Estimated by a model fitted to DFT

Mg2Ge(111) [Fm-3m]/La3TaO7(110) [Cmcm] interface | ML-r²SCAN+rVV10 | W_sep 1.21 J/m^2
DyH2(111) [Fm-3m]/NbC(100) [Fm-3m] interface | ML-r²SCAN+rVV10 | W_sep 2.03 J/m^2
HgIn(01-12) [R-3m]/Li2CN2(101) [I4/mmm] interface | ML-r²SCAN+rVV10 (remark: this method failed a lab check: work of separation) | W_sep 0.4 J/m^2
Sn(110) [I4_1/amd]/RbLuS2(10-14) [R-3m] interface | ML-r²SCAN+rVV10 (remark: this method failed a lab check: work of separation) | W_sep 0.46 J/m^2
P-43m Cu3TaS4(100) on Fm-3m LiF(100) | ML-r²SCAN+rVV10 | W_sep 0.44 J/m^2
W(111) [Im-3m]/Ta2Si(101) [I4/mcm] interface | ML-r²SCAN+rVV10 | W_sep 5.14 J/m^2
Pt(111) [Fm-3m]/HfIr3(100) [Pm-3m] interface | ML-r²SCAN+rVV10 | W_sep 5.62 J/m^2
PdSi(011) [Pnma]/MoP(10-11) [P-6m2] interface | ML-r²SCAN+rVV10 | W_sep 2.8 J/m^2
C2/m TaAs2(10-1) on P63/mmc Pt2Si3(0001) | ML-r²SCAN+rVV10 | W_sep 1.56 J/m^2
ZrS2(0001) [P-3m1]/BaMg2Bi2(0001) [P-3m1] interface | ML-r²SCAN+rVV10 | W_sep 0.5 J/m^2
P63/mmc CrSb(0001) on Fd-3m Bi2Ru2O7(111) | ML-r²SCAN+rVV10 | W_sep 2.94 J/m^2
VN(100) [Fm-3m]/TiC(100) [Fm-3m] interface | ML-r²SCAN+rVV10 | W_sep 1.43 J/m^2
Nb3Si2(110) [P4/mbm]/TmAu(110) [Pm-3m] interface | ML-r²SCAN+rVV10 | W_sep 3.28 J/m^2
GaTe(20-1) [C2/m]/RbTmS2(10-14) [R-3m] interface | ML-r²SCAN+rVV10 | W_sep 0.24 J/m^2
Pb(110) [Fm-3m]/NbP(001) [I4_1md] interface | ML-r²SCAN+rVV10 | W_sep 2.54 J/m^2
Pnma CaZrO3(100) on Fd-3m Co3O4(110) | ML-r²SCAN+rVV10 | W_sep 2.54 J/m^2
NdSF(001) [P4/nmm]/PrOI(001) [P4/nmm] interface | ML-r²SCAN+rVV10 | W_sep 0.45 J/m^2
Pd(110) [Fm-3m]/BaH2(001) [Pnma] interface | ML-r²SCAN+rVV10 (remark: this method failed a lab check: work of separation) | W_sep 2.41 J/m^2
I41md NbP(001) on P-43m Cu3TaTe4(110) | ML-r²SCAN+rVV10 (remark: this method failed a lab check: work of separation) | W_sep 2.03 J/m^2
Hf2Si(101) [I4/mcm]/CuCrO2(1-102) [R-3m] interface | ML-r²SCAN+rVV10 (remark: this method failed a lab check: work of separation) | W_sep 2.24 J/m^2
Be(0001) [P6_3/mmc]/K2Se(111) [Fm-3m] interface | ML-r²SCAN+rVV10 (remark: this method failed a lab check: work of separation) | W_sep 0.44 J/m^2
NdTe(100) [Fm-3m]/CuInO2(01-12) [R-3m] interface | ML-r²SCAN+rVV10 (remark: this method failed a lab check: work of separation) | W_sep 1.53 J/m^2
W(110) [Pm-3n]/AlInP2(112) [P-4m2] [zincblende (110)] interface | ML-r²SCAN+rVV10 (remark: this method failed a lab check: work of separation) | W_sep 3.06 J/m^2
Fm-3m Pb(100) on P42/mnm ZnF2(100) | ML-r²SCAN+rVV10 (remark: this method failed a lab check: work of separation) | W_sep 0.43 J/m^2
SrPd2(110) [Fd-3m]/W5Si3(110) [I4/mcm] interface | ML-r²SCAN+rVV10 | W_sep 3.06 J/m^2
PdCoO2(01-12) [R-3m]/Ta3B2(100) [P4/mbm] interface | ML-r²SCAN+rVV10 | W_sep 3.9 J/m^2
LuPd(100) [Pm-3m]/AlNbO4(001) [C2/m] interface | ML-r²SCAN+rVV10 (remark: this method failed a lab check: work of separation) | W_sep 2.01 J/m^2
ZrS(001) [P4/nmm]/Yb(100) [Fm-3m] interface | ML-r²SCAN+rVV10 | W_sep 1.09 J/m^2
NiS(10-11) [R3m]/Pd(111) [Fm-3m] interface | ML-r²SCAN+rVV10 | W_sep 2.54 J/m^2
AgIn5Se8(001) [P-42m]/BiOF(001) [P4/nmm] interface | ML-r²SCAN+rVV10 | W_sep 0.28 J/m^2
Ni(001) deposited on HfSi2(101) | ML-r²SCAN+rVV10 (remark: this method has passed no lab check, and failed one on pairs that react) | W_sep 4.45 J/m^2
Pd(111) on Mo2N(100) (anti-anatase structure) | ML-r²SCAN+rVV10 (remark: this method has passed no lab check, and failed one on pairs that react) | W_sep 3.71 J/m^2